Surrogate-model predictions

| Crystal | Method | Remark | Interfacial work of separation [J/m2] |
|---|---|---|---|
| tetragonal AgIn5Se8(001)/orthorhombic FeSe2(101) | estimated r2SCAN+rVV10 | - | 0.61 |
| cubic LaNi2(111)/bcc Nb(110) | estimated r2SCAN+rVV10 | - | 2.7 |
| hexagonal VB2(10-12)/hexagonal Co(0001) | estimated r2SCAN+rVV10 | - | 4.2 |
| orthorhombic ZrSi(111)/hexagonal NbSi2(0001) | estimated r2SCAN+rVV10 | - | 3.15 |
| L12 NbIr3(110)/tetragonal AlInP2(100) [zincblende (110)] | estimated r2SCAN+rVV10 | this method failed a lab check: work of separation | 4 |
| fcc Pb(111)/cubic HfB12(111) | estimated r2SCAN+rVV10 | - | 1.85 |
| I4/mcm Co2B(101) on I4/mcm V5Si3(100) | estimated r2SCAN+rVV10 | - | 4.94 |
| Mg(0001) on top of Y2Si2O7(110) (thortveitite type) | estimated r2SCAN+rVV10 | this method failed a lab check: a work of adhesion's change between two substrates | 0.82 |
| Fm-3m Co2FeAl(100) on Pnma MgB4(101) | estimated r2SCAN+rVV10 | this method failed a lab check: work of separation | 3 |
| anti-ThCr2Si2-type Gd2BiO2(103)/cubic TiN(100) | estimated r2SCAN+rVV10 | - | 1.26 |
| B2 VTc(111)/orthorhombic CrB(010) | estimated r2SCAN+rVV10 | - | 4.99 |
| L12 HfIr3(100)/tetragonal Ti5Te4(100) | estimated r2SCAN+rVV10 | - | 2.76 |